Task: estimate the ML-r²SCAN result for a-Hf–Ba–Si–O (15.8 at.% Hf, 13.2 at.% Ba, 8.7 at.% Si and 62.3 at.% O) (remark: a learned potential made the glass).
Answer: DC dielectric constant 13.0